A fitted model's guesses for real and hypothetical materials (not first-principles results):

We ran ML-r2SCAN on the (021) surface of monoclinic NaMnCuSiS4 (space group P2) and found that its direction-averaged surface stress (tensile positive) is 0.02 N/m.
When orthorhombic BaY9Sc4PdRu (space group Cmmm) is calculated with ML-r2SCAN, the lowest plasmon energy is 11.2 eV.
We ran ML-r²SCAN+rVV10 on rubidium hexachlorotellurate (110) on a cubic cadmium selenide (110) substrate and found that its interfacial dipole is -0.76 eV.
When hexagonal YHfTc (space group P6_3/mmc) is calculated with ML-r2SCAN, the interband contribution to ε2 at 1 eV is 34.8.